# Machine-learning estimates for known or invented materials (not simulated directly)

Crystal & Symmetry & Case & Method & Remark & Transition level above valence band (0/-1) [eV] \\
\hline
SiS$_{2}$ (silicon disulfide) & Ibam & O$_{\mathrm{S}}$ & ML-r²SCAN+rVV10 with HSE06 band edges & further charges may be stable & 3.9 \\
HgAg$_{2}$SiS$_{4}$ & I-42m & Li$_{\mathrm{Hg}}$ & ML-r²SCAN with HSE06 band edges & further charges may be stable & 0.1 \\
PbCs$_{2}$Ge & I-4c2 & V$_{\mathrm{Pb}}$ & ML-HSE & further charges may be stable & 1.0 \\
C$_{8}$H$_{10}$KNO$_{6}$S & P-1 & V$_{\mathrm{K}}$ & ML-DD-RSH-CAM & further charges may be stable & 2.2 \\
BeLi$_{2}$GeS$_{4}$ & Pc & V$_{\mathrm{Be}}$ & ML-DD-RSH-CAM & further charges may be stable & 2.0 \\
SbI$_{3}$ (antimony triiodide) & R-3 & Sn$_{\mathrm{Sb}}$ & ML-r²SCAN+rVV10 with HSE06 band edges & further charges may be stable & 0.8 \\
WS2 & R3m & Nb on W's site & ML-HSE & further charges may be stable & 0.1 \\
Ga$_{24}$GeSi$_{7}$C$_{8}$N$_{24}$ & Cm & Li$_{\mathrm{Ge}}$ & ML-HSE & further charges may be stable & 1.0 \\
In$_{2}$TeS$_{2}$ & Cc & Te$_{\mathrm{In}}$ & ML-r²SCAN+rVV10 with HSE06 band edges & further charges may be stable & 1.1 \\
Zn$_{4}$Se$_{3}$S & P-43m & N$_{\mathrm{S}}$ & ML-HSE & further charges may be stable & 0.1 \\
ZnGa$_{2}$O$_{4}$ (zinc gallate) & Imma & N$_{\mathrm{O}}$ & ML-HSE & further charges may be stable & 1.5 \\
Zr$_{2}$O$_{3}$F$_{2}$ & P6$_{3}$mc & Ti$_{\mathrm{Zr}}$ & ML-HSE & further charges may be stable & 4.3 \\
MoTe$_{2}$ (molybdenum ditelluride) & P-6m2 & N$_{\mathrm{Te}}$ & ML-r²SCAN+rVV10 with HSE06 band edges & further charges may be stable & 0.6 \\
K2PtCl6 & Fm-3m & K vacancy & ML-r²SCAN+rVV10 with HSE06 band edges & further charges may be stable & 0.9 \\
ZnCu$_{2}$SiTeS$_{3}$ & Cm & As$_{\mathrm{Te}}$ & ML-HSE & further charges may be stable & 0.5 \\
Nb$_{3}$HfO$_{6}$ & R-3 & V$_{\mathrm{Nb}}$ & ML-HSE & further charges may be stable & 1.0 \\
Ba$_{3}$Te$_{2}$O$_{9}$ & P6$_{3}$/mmc & N$_{\mathrm{Te}}$ & ML-r²SCAN with HSE06 band edges & further charges may be stable & 2.0 \\
Ga$_{2}$SrAs$_{2}$ & P2/m & C$_{\mathrm{As}}$ & ML-HSE & further charges may be stable & 0.0 \\
Be$_{4}$Na$_{10}$Si$_{4}$O$_{17}$ & P-43m & H$_{\mathrm{i}}$ & ML-DD-RSH-CAM & further charges may be stable & 6.7 \\
Pd$_{3}$Ta$_{2}$S$_{8}$ & Pbam & P$_{\mathrm{S}}$ & ML-r²SCAN with HSE06 band edges & further charges may be stable & 0.6 \\
chalcopyrite BeGeP$_{2}$ & - & Ge$_{\mathrm{P}}$ & ML-HSE & further charges may be stable & 0.6 \\
rhombohedral tin(II) telluride & - & Sn$_{\mathrm{i}}$ & ML-r²SCAN+rVV10 with HSE06 band edges & further charges may be stable & 0.4 \\
KBaF3 & #62 & sulfur dopant on a fluorine site & ML-HSE & further charges may be stable & 4.5 \\
Ga$_{2}$AgAsO$_{2}$ & I-4m2 & Ag$_{\mathrm{Ga}}$ & ML-HSE & further charges may be stable & 0.3 \\
PtLa$_{2}$BaO$_{5}$ & P4/mbm & Mg$_{\mathrm{La}}$ & ML-HSE & further charges may be stable & 0.4 \\
W2MoSe6 & P-6m2 & Mo vacancy & ML-r²SCAN+rVV10 with HSE06 band edges & further charges may be stable & 0.5 \\
NbO$_{5}$As & P4/n & Fe$_{\mathrm{Nb}}$ & ML-DD-RSH-CAM & further charges may be stable & 2.3 \\
walstromite (Ca$_{2}$BaSi$_{3}$O$_{9}$) & - & Li$_{\mathrm{Ca}}$ & ML-HSE & further charges may be stable & 0.9 \\
IrS$_{2}$ (iridium disulfide) & Pnma & O$_{\mathrm{S}}$ & ML-DD-RSH-CAM & further charges may be stable & 1.0 \\
Y$_{2}$W$_{3}$O$_{12}$ (yttrium tungstate) & Pba2 & N$_{\mathrm{O}}$ & ML-r²SCAN with HSE06 band edges & further charges may be stable & 2.5 \\
ZnCaSrP$_{2}$ & Cmc2$_{1}$ & vanadium-for-zinc substitution & ML-HSE & further charges may be stable & 1.1 \\
titanite-type AlCaSiO$_{4}$F & - & Co$_{\mathrm{Al}}$ & ML-DD-RSH-CAM & further charges may be stable & 3.2 \\